Estimates, from a fitted model

ML-estimated forbidden gap [electronvolts]:
Ba8 Ge4 Te15 | 1.13
In10 S17 Tl4 | 2.05
Dy2 Ge1 S6 Sn1 | 1.96
Bi5 Cl1 O7 | 2.86
Cl6 Ho1 Li1 Rb2 | 7.26
B2 Ba1 Te4 | 1.71
As8S8.019Se0.081 | 2.31
Ca3In0.67Co1.33O6 | 2.07